According to ML-r2SCAN+rVV10 with HSE06 band edges, the 1L GaTe/Bi (0001) interface (remark: this method failed a lab check) has an n-type Schottky barrier of 0.44 eV.
At the ML-DFT (r2SCAN) level, the (112̄0) surface of Ba2 Cu1 Mg2 P3 in P6₃/mmc, hexagonal shows an ionization potential of 3.34 eV.
According to ML-hybrid DFT (HSE06), glassy Te₀.₃₂Sb₀.₂₈S₀.₂₂Se₀.₁₈ (remark: a learned potential made the glass) has an estimated band gap excluding tail states of 1.46 eV.
At the ML-r2SCAN with HSE06's shift level, glassy Si₀.₇₄Al₀.₁₁Bi₀.₀₈K₀.₀₇O₁.₈ (remark: a learned potential made the glass; this method failed a lab check) shows an estimated Tauc optical gap of 5.37 eV.
According to ML-DFT (r2SCAN), the (101̄1) surface of Co2 Te3 Y3 in R3̄, rhombohedral has a H adsorption energy (r2SCAN) of -0.93 eV.
According to ML-hybrid DFT (HSE06), an oxygen-on-arsenic substitution (OAs) in As2 Ba2 Mg1 in Cmc2₁, orthorhombic (remark: further charges may be stable) has a (+1/0) CTL above the VBM of 1.33 eV.
At the ML-hybrid DFT (HSE06) level, As1 Ge1 O6 Tl1 in P3̄1c, trigonal shows an estimated VBM–CBM gap of 2.35 eV.
According to ML-DFT (r2SCAN), Bi4Nb2O11 in P-1 has a high-frequency dielectric constant ε∞ of 5.94.
According to ML-r2SCAN+U+rVV10, the (010) surface of NaNpO2(CO3) in Pmn21 has an ionization potential of 5.05 eV.
According to ML-r2SCAN+rVV10, amorphous Sc96Mo4 oxide (remark: a learned potential made the glass) has a gravimetric density of 3.96 g/cm³.
At the ML-r2SCAN+rVV10 level, As16 Ba7 Cd14 Mg2 Sr1 in Pmn2₁, orthorhombic shows a compression modulus of 51.1 GPa.
According to ML-r2SCAN with hybrid band edges, Sr₀.₈La₀.₂O₁.₁ on top of GaN (remark: a learned potential made the glass; this method failed a lab check) has an electron tunneling barrier of 1.12 eV.
At the ML-r2SCAN+rVV10 level, As4 Ca1 La2 Zr1 in P4̄m2, tetragonal shows an estimated VBM–CBM gap of 0.00 eV.
At the ML-DFT (r2SCAN) level, a neutral oxygen vacancy (VO) in Ga2 O5 Sr2 in Ima2, orthorhombic (at the O-rich extreme) shows a formation energy of 4.41 eV.
At the ML-r2SCAN+rVV10 with HSE06 band edges level, tetragonal TiAl (001) on a rhombohedral In₅Cl₉ (011̄2) substrate (remark: this method failed a lab check) shows an n-type Schottky barrier of 0.96 eV.
According to ML-DFT (r2SCAN), amorphous Si69Al31 oxynitride with 20% N (remark: a learned potential made the glass) has a form. energy of -2.52 eV per atom.
According to ML-DFT (r2SCAN), PtAl2 on CdSe(000-1) has an interface energy per unit area of 0.57 J m-2.
According to ML-r2SCAN, quasi-harmonic to first order, Mg6FeO7 in R-3 has an average linear CTE at 300 K (r2SCAN) of 10.8 ppm/°C.
According to ML-DFT (PBEsol), Ca1 Ga3 Mn4 Si4 in R3, rhombohedral has a bulk resistivity at room temperature of 159 μΩ cm.
At the ML-DFT (r2SCAN) level, the (101̄0) surface of Co₂Ge (dicobalt germanide) in P3̄m1, trigonal shows a work function of 4.69 eV.
At the ML-DFT (r2SCAN) level, Ni3 Np1 in P6₃/mmc, hexagonal shows a formation energy of -0.21 eV per atom.
According to ML-DFT (r2SCAN), SrCaMoTe4 in Pbam has a bare plasma frequency ωpl of 1.19 eV.
According to ML-DFT (r2SCAN), Cr1 La2 O10 Sc4 Se1 in P2₁/c, monoclinic (T/K = 300) has a lattice thermal conductivity without isotope scattering of 3.07 W/m-K.
According to ML-DFT (PBEsol), Al5 Zn1 in R32, rhombohedral has a shear modulus of 35.0 GPa.